Crystal  Space group  System  Theory  Ionisation energy [eV]
MnP2O6  C2/c  (201) surface  ML-r2SCAN+U+rVV10  6.93
Rb2SiSe4  C2/m  (31-2) surface  ML-r2SCAN+rVV10  4.67